| Crystal | Space group | Method | Result |
|---|---|---|---|
| BaZn3Co4O12 | P-1 | ML-r2SCAN+U | atomic volume 10.9 Å^3/atom |
| ZrPt4 | C2/m | ML-DFT (r2SCAN) | atomic volume 16.1 Å^3/atom |
| monoclinic As6 Ge2 S1 Te3 | C2/m | ML-r2SCAN+rVV10 | ρλ product along the best axis 92 ×10⁻¹⁶ Ω m² |
| rhombohedral Bi1 Cs1 O2 | R-3m | ML-DFT (r2SCAN) | F_vib(200 K) 7.8 meV/atom |